Learned estimates of DFT results for possibly hypothetical materials.

largely disordered Re3Ca electrode on a-Al2O3 by ML-DFT-r2SCAN (remark: a learned potential made the glass) -> unrelaxed work of adhesion 3.71 J/m2
SnTi3O8 (space group Immm), (011) surface by an ML model of the study of adsorption in HSE06 (starting from r2SCAN's structures) -> HSE06 adsorption energy of H2O -0.87 eV
Zn7Si11Ge4N14 (space group #26) by ML-DFT-r2SCAN -> me* 0.43 m0
YAs on CdS(10-10) by ML-DFT-r2SCAN -> interfacial energy γ -0.61 J/m2
glassy Ti0.66Hf0.34O2 by ML-r2SCAN+rVV10 (remark: a learned potential made the glass) -> modulus of elasticity 132 GPa
Ta2C contact on In2AsP(001) by ML-DFT-r2SCAN -> interfacial energy γ 0.88 J/m2
LaBi(100) on AlF3(01-12) by ML-r2SCAN+rVV10 (remark: this method failed a lab check) -> work of separation 0.53 J/m2
Ga2O (space group #11) by ML-DFT-r2SCAN -> predicted energy gap 0.00 eV
ordered In1.5Ga7.5Ge (space group #29) by ML-DFT-r2SCAN -> incompressibility 55 GPa
TiIr3(100) on TeO3(0001) by ML-r2SCAN+rVV10 (remark: this method failed a lab check) -> work of separation 5.20 J/m2
Al2Te5 (space group #12) by ML-DFT-r2SCAN -> hole effective mass mh* 0.55 m0
Si1−xGex (x = 0.875)/Sn interface grown on Ge(110) by ML-HSE06 with spin–orbit coupling (remark: this method failed a lab check) -> band offset CBM(Sn) − CBM(Si0.125Ge0.875) -0.17 eV